crystalline Pd3Mo on amorphous ZrO2 by ML-r2SCAN (remark: a learned potential made the glass; this method failed a lab check) -> effective work function 4.49 eV